Surrogate-model predictions

Formula  Theory  Remark  Work of separation [J/m²]
hexagonal Cr2AlC(10-10)/monoclinic NdSe2(100)  ML-r2SCAN+rVV10  this method failed a lab check: work of separation  1.02
cubic LaMg(110)/cubic YPt2(100)  ML-r2SCAN+rVV10  -  2.72